Surrogate-model predictions

1. β-silicon carbide, nearest-neighbor N_C–Se_C pair: ML-estimated HSE06 pair binding energy for neutral defects (> 0 is attractive) -0.11 eV
2. orthorhombic hafnium oxide (space group Pca21), nearest-neighbor B_Hf–W_Hf pair: ML-HSE06 pair binding energy for B_Hf′ + W_Hf^{••} -> (B_Hf-W_Hf)^{•} (> 0 is attractive) 1.06 eV
3. monoclinic zirconia (space group P21/c), nearest-neighbor Mn_Zr–Sc_Zr pair: estimated HSE06 pair binding energy for Mn_Zr′′ + Sc_Zr′ -> (Mn_Zr-Sc_Zr)′′′ (> 0 is attractive) -0.33 eV
4. alpha-quartz silica (space group P3221), nearest-neighbor F_O–Fe_i pair: ML-HSE06 (remark: shallow levels aren't counted) (2+/1+) CTL above the VBM 2.16 eV
5. silicon, nearest-neighbor K_i–Li_i pair: estimated HSE06 pair binding energy for Fermi level at the valence band maximum (> 0 is attractive) -0.27 eV
6. alpha-Al2O3 (space group R-3c), Sn on Al's site next to interstitial C: surrogate HSE06 (remark: shallow levels aren't counted) (0/1-) CTL above the VBM 4.83 eV
7. CaF2 (space group Fm-3m), Ge on Ca's site next to interstitial Mn: ML-HSE06 pair binding energy for Ge_Ca^{••} + Mn_i^{••} -> (Ge_Ca-Mn_i)^{••••} (> 0 is attractive) -0.68 eV
8. β-gallium oxide, nearest-neighbor Br_O–Ga_i pair: ML-HSE06 pair binding energy for Fermi level at the host's own trapped hole's level (> 0 is attractive) -0.96 eV